Rough figures, taken from calculations and perturbed at random

Task: estimate the approximate HSE06 result for C on O's site next to Zn on Al's site in alpha-Al2O3 in R-3c (remark: C_O–Zn_Al(+5) may not be converged; the host may rearrange around C_O–Zn_Al(+5); C_O(+6) may not be converged).
Answer: binding energy (positive if they attract) (C_O(+6) + Zn_Al(-1) → C_O–Zn_Al(+5)) 3.4 eV

Q: What does approximate HSE06 give for an extra, interstitial H atom beside C in place of one O atom in HfZrO4 in Pc (an ordered alloy)?
A: The thermodynamic -1/-3 level above the valence band is 5 eV.

Q: What does approximate HSE06 give for Al occupying one Si site with one Cl atom in place of a host C atom as its nearest neighbour in 4H-SiC?
A: The binding energy of the complex formed via Al_Si(-1) + Cl_C(-1) → Al_Si–Cl_C(-2) is 0.74 eV.

Q: What does approximate HSE06 give for Se on the Si sublattice immediately neighbouring Ga on the Si sublattice in diamond cubic Si in Fd-3m?
A: The binding energy for all-neutral constituents is 1.85 eV.

Q: What does approximate HSE06 give for the Zr-on-In substitution paired with interstitial F at nearest-neighbour distance in bixbyite In2O3?
A: The +1/0 thermodynamic level below the CBM is 1.85 eV.

Q: What does approximate HSE06 give for Be substituting for Ga next to a Ga vacancy in hexagonal GaN (remark: Be_Ga–v_Ga(0) can rearrange into a lower defect; Be_Ga–v_Ga can rearrange into a lower defect)?
A: The ε(0/-1) above the valence band maximum is 1.2 eV.

Q: What does approximate HSE06 give for N on O's site in beta-Ga2O3 in C2/m?
A: The E(+4/+2) − E_VBM is 0.92 eV.

Q: What does approximate HSE06 give for one C atom in place of a host Ge atom paired with Ga occupying one Ge site at nearest-neighbour distance in diamond-cubic Ge in Fd-3m?
A: The binding energy (attraction positive) for C_Ge(0) + Ga_Ge(-1) → C_Ge–Ga_Ge(-1) is 0.48 eV.

Task: estimate the approximate HSE06 result for the nearest-neighbour configuration of the C-on-B substitution and a vacancy left by a missing B atom in hexagonal BN (remark: v_B can rearrange into a lower defect).
Answer: binding energy (positive if they attract) (C_B(0) + v_B(-2) → C_B–v_B(-2)) 2.61 eV

Task: estimate the approximate HSE06 result for the first-neighbour pair formed by a vacant O site and a single Y atom replacing Hf in zircon-type HfSiO4.
Answer: -1/-2 transition level relative to the CBM (downward) 0.44 eV

Task: estimate the approximate HSE06 result for Cr_i with charge +2 in SiO2 (α-quartz, unpaired electrons: 4).
Answer: migration barrier (along [0 0 1]) 0.5 eV

Task: estimate the approximate HSE06 result for N on O's site next to interstitial Cu in monoclinic HfO2 (remark: the host may rearrange around N_O–Cu_i(-2)).
Answer: E(0/-2) − E_VBM 5.03 eV

Q: What does approximate HSE06 give for the Al_C substitutional defect and the Si-on-C substitution side by side in C in Fd-3m?
A: The binding energy of the complex formed via Al_C(-1) + Si_C(0) + 2 e⁻ → Al_C–Si_C(-3) is -3.28 eV.

Q: What does approximate HSE06 give for the P_Ge-Y_Ge pair in alpha-quartz GeO2 (remark: the host may rearrange around P_Ge–Y_Ge(-2); at or just beyond a band edge in HSE06)?
A: The energy of the 0/-2 transition above the valence band top is 5.33 eV.

Task: estimate the approximate HSE06 result for La on Zr's site next to La on Zr's site in monoclinic ZrO2 (remark: the host may rearrange around La_Zr–La_Zr(0)).
Answer: binding energy for all-neutral constituents 0.6 eV

Q: What does approximate r2SCAN give for the interstitial Hf atom, q = +4 in rutile SnO2?
A: The migration barrier (along [0 0 1]) is 0.68 eV.

Task: estimate the approximate r2SCAN result for Ni migration by the interstitial mechanism in ZrSiO4 in I41/amd (zircon-type, charge +2, unpaired electrons: 2).
Answer: long-range migration barrier (along [0 0 1]) 0.64 eV

Q: What does approximate HSE06 give for Li occupying one Zn site paired with the N-on-O substitution at nearest-neighbour distance in InGaZnO4 in P2/m (an ordered alloy)?
A: The transition level above valence band (-1/-2) is 2.46 eV.

Q: What does approximate HSE06 give for C substituting for N in β-Si3N4 in P63/m?
A: The E(+1/0) − E_VBM is 0.73 eV.